Machine-learning estimates, not calculations

Compound & Symmetry & Case & Functional & Remark & Result \\
\hline
wurtzite GaN & P63mc & P on Ga's site next to interstitial N & ML-HSE06 & - & Fermi-level-dependent binding energy at mid-gap 1.14 eV \\
beta-Si3N4 & P63/m & Na interstitial directly beside substitutional C on the Si site & ML-HSE06 & shallow levels aren't counted & position of the +1/0 level above the VBM 3.05 eV \\